Surrogate-model predictions (not first-principles results).

With ML-r2SCAN shifted to the HSE06 gap, we obtain for RbSi3BO8 (R3m) a direct absorption at 589 nm of 0 per μm. With ML-r2SCAN+rVV10 shifted to the HSE06 gap, we obtain for Mg(C₂NF₃)₂(BF₆)₂ (P2₁/c) a direct absorption at 589 nm of 0 per μm. Calculations on LiBe₂BO₄ (P1̄) with ML-r2SCAN+U shifted to the HSE06 gap yield a direct absorption at 589 nm of 0 per μm. Calculations on Ba2ScAlTe5 (Cmc21) with ML-r2SCAN+rVV10 shifted to the HSE06 gap yield a direct absorption at 589 nm of 1 per μm. With ML-r2SCAN+rVV10 shifted to the HSE06 gap, we obtain for C₁₃H₁₁FeNO (P1̄) a direct absorption at 589 nm of 0 per μm. Calculations on YCdInSe4 (Imma) with ML-r2SCAN shifted to the HSE06 gap yield a direct absorption at 589 nm of 5 per μm. With ML-r2SCAN+rVV10 shifted to the HSE06 gap, we obtain for C₁₂H₈F₂V₂O₂ (P2₁/c) a direct absorption at 589 nm of 0 per μm. With ML-r2SCAN shifted to the HSE06 gap, we obtain for KLi₂Ga₂(BO₃)₃ (P2/c) a direct absorption at 589 nm of 0 per μm. With ML-r2SCAN+rVV10 shifted to the HSE06 gap, we obtain for Ga₂SbSe₄ (P4/nnc) a direct absorption at 589 nm of 0 per μm. Calculations on Ge6H8S2O2 (R3) with ML-r2SCAN+rVV10 shifted to the HSE06 gap yield a direct absorption at 589 nm of 0 per μm. With ML-r2SCAN+rVV10 shifted to the HSE06 gap, we obtain for PbSn₆GeS₈ (Pm) a direct absorption at 589 nm of 11 per μm. Calculations on Cu3F8 (P21/c) with ML-r2SCAN shifted to the HSE06 gap yield a direct absorption at 589 nm of 0 per μm. Calculations on Cs₂CaVB₅O₁₂ (P2₁) with ML-r2SCAN shifted to the HSE06 gap yield a direct absorption at 589 nm of 0 per μm. With ML-r2SCAN+U shifted to the HSE06 gap, we obtain for Ba₂BO₃I (P4/nmm) a direct absorption at 589 nm of 0 per μm. Calculations on Si3H5Tl9O3 (I4/mmm) with ML-r2SCAN+rVV10 shifted to the HSE06 gap yield a direct absorption at 589 nm of 19 per μm. With ML-r2SCAN shifted to the HSE06 gap, we obtain for Er₉Cu₃Si₃Ge₇S₂₉ (Fddd) a direct absorption at 589 nm of 0 per μm.